Machine-learning estimates for possibly hypothetical materials (not simulated directly).

[ML-r2SCAN+U] K2ZnV2(AsO4)4 (P-1): shear modulus = 34.1 GPa
[ML-r2SCAN+rVV10] film of As2O5(100) [P2_12_12_1] on HfO2(110) [Pca2_1] (remark: this method failed a lab check): work of separation = 1.73 J/m²
[ML-r2SCAN+rVV10] CoZn3(221) surface (Pm-3m, cubic): surface energy = 1.64 J/m2
[an ML model of the study of a defect (r2SCAN+rVV10, against HSE06's band edges)] ordered Bi2Se1.5S1.5 (Pmc2_1, orthorhombic), Co_{i} (remark: further charges may be stable): defect's formation energy in mid-gap, under the growth that favours it = 0.44 eV
[ML-DFT-r2SCAN] CaO (burnt lime) (Fm-3m, cubic), (331) surface plane, from the bulk band edges: ionization energy = 4.26 eV
[ML-DFT (LDA)] Hf5N2(112) surface (C2/c, monoclinic): work function = 4.20 eV
[ML-DFT-r2SCAN] ordered Hf0.5Ti1.5PdMo(11-20) surface (R3m, rhombohedral): work function = 4.33 eV
[ML-DFT-r2SCAN] NASICON-type Na4Hf2Ge3O12: electronic permittivity = 3.07
[ML-DFT-r2SCAN] non-crystalline Si31.6Na3.5O64.9 (remark: a learned potential made the glass): static dielectric constant = 4.38
[ML-DFT-r2SCAN] KGdRb4I8 (P1, triclinic): electronic permittivity by r2SCAN = 2.92
[ML-DFT-r2SCAN] KLiMgSiS4(010) surface (Pca2_1, orthorhombic), from the bulk band edges: ionization energy = 5.03 eV
[ML-DFT-r2SCAN] C12H8O14Sr2 (P-1, triclinic): mean electron mass = 6.0 m_e
[ML-r2SCAN+D4] As2TiVS (P21/m): energy of formation = -0.91 eV/atom
[ML-r2SCAN+rVV10] 1L-GeS in contact with ZrSiTe: unrelaxed work of separation = 0.29 J/m²
[ML-DFT-r2SCAN] ScCu6Ge2(112) surface (P4/mmm, tetragonal): work function = 4.61 eV
[ML-DFT-r2SCAN] EuInN(010) surface (Cmcm, orthorhombic): work function = 3.02 eV
[ML-r2SCAN+rVV10] amorphous Rh42In35Sn23 oxide (remark: a learned potential made the glass): density = 6.57 g/cm³
[ML-DFT-r2SCAN] O in Cu at 700 K: free energy of segregation to grain boundaries = -0.82 eV
[ML-DFT-r2SCAN] Ti2Ga3 on top of InAlP2(001): interface energy = 0.39 J/m²
[ML-r2SCAN+rVV10 with HSE06 band edges] HoMg(100) [Pm-3m]/Bi2Se3(0001) [R-3m] (remark: this method failed a lab check; 4f levels left out): electron barrier = -0.52 eV
[ML-DFT-r2SCAN] RbTiSe2 (C2/c, monoclinic): electronic permittivity by r2SCAN = 4.72
[ML-r2SCAN+rVV10] Ba2InBiTe5(105) surface (I4/mmm, tetragonal): ionization energy = 4.85 eV
[ML-DFT-r2SCAN] NaAuHfO3 (P2_1/m, monoclinic) (remark: without LO-TO splitting): top optical phonon = 720 cm-1
[ML-r2SCAN+rVV10 with HSE06 band edges] SrZrO3(100) [Pm-3m]/BeF2(10-11) [P3_121] junction: valence offset (film less substrate) = 4.41 eV
[ML-r2SCAN+rVV10] Ba4Sb2AtCl (P2/m, monoclinic): energy of formation = -1.73 eV/atom
[ML-r2SCAN with HSE06 band edges] TiSb2 on SiGe(110) (remark: this method failed a lab check): electron barrier = 0.65 eV
[ML-DFT-r2SCAN] Y3Si5 on top of 4H-SiC(000-1): interface energy = 1.61 J/m²
[ML-rev-vdW-DF2] Hf9C6I2Cl4 (Cm): energy of formation = -1.22 eV/atom
[ML-DFT-HSE06] BaMgSbF (P4/nmm), (102) surface, from the bulk band edges: ionization energy = 3.97 eV
[ML-DFT-r2SCAN] CaPtSeO6 (P-31c, trigonal): static permittivity = 9.7
[ML-DFT-HSE06] ordered Rb0.75Li0.25Br (R-3c, rhombohedral): estimated band gap = 5.29 eV
[ML-DFT-r2SCAN] Ti2Se5(11-1) surface (P1, triclinic): work function = 5.35 eV